Surrogate-model predictions

Task: estimate the ML-predicted HSE06 result for a Be atom at an interstitial site paired with a Li interstitial in β-Ga2O3.
Answer: charge-neutral pair binding energy 0.31 eV

Task: estimate the ML-predicted HSE06 result for a single Ni interstitial as a nearest neighbour of the Mg-on-Ga substitution in cubic GaAs (remark: shallow levels aren't counted).
Answer: energy of the +1/0 transition below the conduction band bottom 0.98 eV

Q: What does ML-HSE06 give for Sr replacing a Si atom beside O substituting for N in sinoite (Si2N2O) (remark: shallow levels aren't counted)?
A: The transition level above valence band (+2/+1) is 0.05 eV.

Q: What does ML-estimated HSE06 give for a nearest-neighbor pair of an extra, interstitial N atom and a Li_i interstitial in silicon?
A: The binding energy of the pair in charge state 0 is 1.37 eV.

Q: What does ML-predicted HSE06 give for As on Hf's site next to P on O's site in hafnon, HfSiO4 (remark: shallow levels aren't counted)?
A: The transition level below conduction band (-2/-4) is 0.92 eV.

Q: What does estimated HSE06 give for an Al_B substitution paired with Se at an As site in cubic BAs in F-43m (remark: shallow levels aren't counted)?
A: The transition level for +1/-1 relative to the VBM is 1.74 eV.

Task: estimate the estimated HSE06 result for vacancy-mediated Te_O (V_O partner) [-2] in tetragonal ZrO2.
Answer: migration enthalpy 3.54 eV

Task: estimate the ML-r2SCAN result for Ru_i(+3) in garnet Y3Al5O12.
Answer: energy barrier for diffusion (excluding formation) 1.36 eV

Task: estimate the ML-HSE06 result for the first-neighbour pair formed by an interstitial Fe atom and P at a site normally held by O in α-quartz SiO2.
Answer: Fermi-level-dependent binding energy at the conduction band's bottom 0.63 eV

Task: estimate the estimated DFT-HSE06 result for substitutional lanthanum on the carbon site next to vanadium at an interstitial site in 3C-SiC in F-43m, No. 216.
Answer: binding energy (positive if they attract) (between neutral defects) 1.93 eV

Task: estimate the ML-estimated HSE06 result for the H_i-Mn_i complex in wurtzite AlN in P63mc.
Answer: binding energy (positive if they attract) (between neutral defects) 2.37 eV

Task: estimate the ML-estimated HSE06 result for a Na_i interstitial beside strontium in place of one lanthanum atom in rhombohedral perovskite LaAlO3 (remark: shallow levels aren't counted).
Answer: energy of the +1/0 transition above the valence band top 0.1 eV

Task: estimate the ML-HSE06 result for a vacancy on the hafnium site beside substitutional phosphorus on the oxygen sublattice in Hf0.5Zr0.5O2 in hafnia's polar orthorhombic form, with Hf and Zr in alternate (001) planes.
Answer: binding energy (attraction positive) for P_O(+1) + v_Hf(-4) → P_O–v_Hf(-3) 2.5 eV

Q: What does ML-estimated HSE06 give for Mg on Al's site next to Sn on Al's site in sapphire (Al2O3) (remark: shallow levels aren't counted)?
A: The (0/-2) level measured from the valence band maximum is 6.26 eV.

Q: What does surrogate HSE06 give for an interstitial Be atom and Cu substituting for Sc side by side in bixbyite Sc2O3 (remark: shallow levels aren't counted)?
A: The location of ε(0/-2) above the valence band edge is 5.28 eV.

Q: What does estimated HSE06 give for the Ag_Zn-Se_O pair in wurtzite ZnO in P63mc (remark: shallow levels aren't counted)?
A: The transition level for 0/-1 relative to the VBM is 1.47 eV.

Q: What does ML-predicted HSE06 give for a single Mn interstitial and one Cu atom in an interstitial position on neighbouring sites in monoclinic HfO2 in P21/c?
A: The reaction energy gain for Cu_i(+1) + Mn_i(0) → Cu_i–Mn_i(+1) is 0.47 eV.

Task: estimate the ML-estimated HSE06 result for N on O's site next to interstitial K in alpha-quartz GeO2 in P3121.
Answer: fixed-charge binding energy for N_O(0) + K_i(+1) → N_O–K_i(+1) 0.15 eV

Task: estimate the ML-predicted HSE06 result for Re on the In sublattice with K on the In sublattice as its nearest neighbour in bixbyite In2O3 in Ia-3.
Answer: binding energy (attraction positive) for K_In(-2) + Re_In(+2) → K_In–Re_In(0) 1.78 eV

Task: estimate the surrogate HSE06 result for O on the S site beside substitutional As on the S sublattice in 2H-WS2 (remark: shallow levels aren't counted).
Answer: transition level above valence band (0/-1) 0.25 eV

Task: estimate the ML-estimated HSE06 result for Hf on Si's site next to Y on Zr's site in zircon, ZrSiO4 (remark: shallow levels aren't counted).
Answer: (+1/0) level measured from the valence band maximum 0.15 eV

Task: estimate the estimated r2SCAN result for interstitially diffusing Zr in charge state +2 in La2O3 in P-3m1 (hexagonal).
Answer: activation energy for migration 1.53 eV

Q: What does ML-r2SCAN give for Co-site B with an adjacent Co vacancy in Co in P63/mmc (hcp)?
A: The kinetic barrier to long-range diffusion is 0.76 eV.

Task: estimate the estimated HSE06 result for the nearest-neighbour configuration of a single Na interstitial and Re on the Ga sublattice in wurtzite GaN (remark: shallow levels aren't counted).
Answer: position of the +3/+2 level above the VBM 1.09 eV

Task: estimate the ML-predicted HSE06 result for C substituting for N next to Cl substituting for N in h-BN in P63/mmc.
Answer: pair binding energy (C_N(-1) + Cl_N(+1) → C_N–Cl_N(0)) 1.46 eV